Estimates for ideal, clean interfaces

Formula	Theory	Remark	Ideal work of separation [J m⁻²]
Pm-3m ScPt3(111) on P4/mmm CuAu(001)	ML-estimated r²SCAN+rVV10	-	3.63
Pnma ZrGe(001) on F-43m AlAs(111)A	ML-estimated r²SCAN+rVV10	this method failed a lab check: work of separation	1.49
PdHg (111)/LaS (100) interface	ML-estimated r²SCAN+rVV10	-	2.05
α-W (110)/GeSe (100) interface	ML-estimated r²SCAN+rVV10	this method failed a lab check: work of separation	2.11
Cu₃Ge (001)/NiS (112̄0) interface	ML-estimated r²SCAN+rVV10	-	1.61
Cmcm YSi(111) on R-3m KLaS2(0001)	ML-estimated r²SCAN+rVV10	this method failed a lab check: work of separation	0.24
Li (110)/SnO₂ (101)	ML-estimated r²SCAN+rVV10	this method failed a lab check: a work of adhesion's change between two substrates	3.59
SrNbO₃ (100)/Cs₂O (101̄4) interface	ML-estimated r²SCAN+rVV10	this method failed a lab check: work of separation	0.87
KCl (110)/BiOF (001) interface	ML-estimated r²SCAN+rVV10	-	0.36
K₃P (0001)/hexagonal MoS₂ (0001) interface	ML-estimated r²SCAN+rVV10	-	0.51
Pm-3m ScAl3(110) on Pm-3m TiTc(100)	ML-estimated r²SCAN+rVV10	-	4.24
TaRu (110)/LaCd (110) interface	ML-estimated r²SCAN+rVV10	-	2.85
P-6m2 WN(0001) on Pm-3m ThTe(110)	ML-estimated r²SCAN+rVV10	-	4.15
WB₂ (0001)/NdB₆ (111) interface	ML-estimated r²SCAN+rVV10	-	3.87
Cr (110)/Mo-terminated Mo₃Si (001)	ML-estimated r²SCAN+rVV10	this method has passed no lab check, and failed one on pairs that react	4.01
Sr₃SiO (100)/ZnAl₂S₄ (110) interface	ML-estimated r²SCAN+rVV10	-	1.36
RbTmS₂ (101̄4)/BaPbO₃ (121) interface	ML-estimated r²SCAN+rVV10	-	0.89
Im-3m Na(110) on P-6m2 InSe(0001)	ML-estimated r²SCAN+rVV10	this method failed a lab check: work of separation	0.64
AlWO₄ (201̄)/NbFeSb (110) interface	ML-estimated r²SCAN+rVV10	-	1.05
Ag (111)/Ta-terminated Ta₂N (0001)	ML-estimated r²SCAN+rVV10	this method has passed no lab check, and failed one on pairs that react	3.22
Ce (001)/Y₂SiO₅ (001)	ML-estimated r²SCAN+rVV10	this method failed a lab check: a work of adhesion's change between two substrates	1.47
Ca(111) on MgF2(100) (rutile structure)	ML-estimated r²SCAN+rVV10	this method failed a lab check: a work of adhesion's change between two substrates	0.49
P4/mmm PdHg(110) on Pm-3m LiTl(111)	ML-estimated r²SCAN+rVV10	-	1.53
NbIr (101)/Ta₅Si₃ (101) interface	ML-estimated r²SCAN+rVV10	-	4.75
K₃P (101̄0)/Al₄C₃ (0001) interface	ML-estimated r²SCAN+rVV10	-	0.34
InSb (110)/CsPbF₃ (100) interface	ML-estimated r²SCAN+rVV10	-	0.32
Pt (001)/LaAlO₃ (101̄4)	ML-estimated r²SCAN+rVV10	this method failed a lab check: a work of adhesion's change between two substrates	1.56
V₃Sb (100)/TiSi₂ (001) (Cmcm) interface	ML-estimated r²SCAN+rVV10	-	3.14
TaB (001)/Mo₃B₂ (110) interface	ML-estimated r²SCAN+rVV10	-	6.43
Ta₂C (0001)/CaMoO₄ (101) interface	ML-estimated r²SCAN+rVV10	this method failed a lab check: work of separation	1.36
P42/mnm IrO2(101) on P21 Te2O5(10-1)	ML-estimated r²SCAN+rVV10	this method failed a lab check: work of separation	2.19
I4/mcm Hf2Si(101) on P42/mnm MgF2(100)	ML-estimated r²SCAN+rVV10	this method failed a lab check: work of separation	0.72